Estimates for ideal, clean interfaces

Formula & Theory & Remark & Work of separation [J/m²] \\
\hline
ZrMo$_2$(111) [Fd$\bar{3}$m]/Tc(10$\bar{1}$0) [P6$_3$/mmc] & surrogate r²SCAN+rVV10 & - & 5.27 \\
AuSn$_4$(110) [Ccce]/YPtSb(100) [F$\bar{4}$3m] & surrogate r²SCAN+rVV10 & this method failed a lab check: work of separation & 1.66 \\
film of V(110) on TaN-terminated Ta$_2$N($\bar{1}$2$\bar{1}$1) & surrogate r²SCAN+rVV10 & this method has passed no lab check, and failed one on pairs that react & 4.65 \\
Ni(100) [Fm$\bar{3}$m]/Ag$_2$SeO$_4$(001) [Fddd] & surrogate r²SCAN+rVV10 & this method failed a lab check: work of separation & 2.39 \\
P213 RhSi(111) on P63/mmc Zr(0001) & surrogate r²SCAN+rVV10 & - & 4.73 \\
P63/mmc Os(0001) on P63/mmc NbSe2(0001) & surrogate r²SCAN+rVV10 & - & 1.53 \\
film of Au(111) on Si-terminated Ti$_3$SiC$_2$(0001) & surrogate r²SCAN+rVV10 & this method has passed no lab check, and failed one on pairs that react & 2.84 \\
Ac(111) [Fm$\bar{3}$m]/ZrIr$_3$(110) [Pm$\bar{3}$m] & surrogate r²SCAN+rVV10 & - & 4.21 \\
Ti$_2$C(111) [Fd$\bar{3}$m]/YH$_2$(111) [Fm$\bar{3}$m] & surrogate r²SCAN+rVV10 & - & 2.68 \\
I4/mcm Cr5B3(101) on P2/c GdTaO4(001) & surrogate r²SCAN+rVV10 & this method failed a lab check: work of separation & 2.27 \\
Ag(111) [Fm$\bar{3}$m]/ZrGe$_2$(021) [Cmcm] & surrogate r²SCAN+rVV10 & - & 1.81 \\
P42/mnm V8N(100) on P4/nmm LaCuOS(001) & surrogate r²SCAN+rVV10 & this method failed a lab check: work of separation & 2.8 \\
CsS(010) [Immm]/Si(111) [Fd$\bar{3}$m] & surrogate r²SCAN+rVV10 & - & 0.87 \\
Pm-3m BaNbO3(110) on C2/c Nb2O5(001) & surrogate r²SCAN+rVV10 & this method failed a lab check: work of separation & 1.61 \\
film of Na(110) on Y$_2$SiO$_5$(001) & surrogate r²SCAN+rVV10 & this method failed a lab check: a work of adhesion's change between two substrates & 0.72 \\
MnIr(110) [P4/mmm]/As$_2$Te$_3$(001) [C2/m] & surrogate r²SCAN+rVV10 & this method failed a lab check: work of separation & 2.62 \\
NbSe$_2$(0001) [P6$_3$/mmc]/MoSi$_2$(101) [I4/mmm] & surrogate r²SCAN+rVV10 & - & 1.28 \\
Ta$_2$Ni(110) [I4/mcm]/V(111) [Im$\bar{3}$m] & surrogate r²SCAN+rVV10 & - & 5.34 \\
P63/mmc Co(10-10) on R-3c NaNO3(11-20) & surrogate r²SCAN+rVV10 & this method failed a lab check: work of separation & 0.72 \\
MgRh$_2$O$_4$(100) [Fd$\bar{3}$m]/InP(100) [F$\bar{4}$3m] & surrogate r²SCAN+rVV10 & - & 3.14 \\
Ni$_3$Si(110) [Pm$\bar{3}$m]/LaYO$_3$(100) [Pnma] & surrogate r²SCAN+rVV10 & this method failed a lab check: work of separation & 2.2 \\
film of Re(0001) on B-terminated ScB$_2$(11$\bar{2}$1) & surrogate r²SCAN+rVV10 & this method has passed no lab check, and failed one on pairs that react & 4.77 \\
TiSi$_2$(001) [Cmcm]/Co(111) [Fm$\bar{3}$m] & surrogate r²SCAN+rVV10 & - & 3.98 \\
PdGe(101) [Pnma]/GaPO$_4$(0001) [P3$_1$21] & surrogate r²SCAN+rVV10 & this method failed a lab check: work of separation & 1.63 \\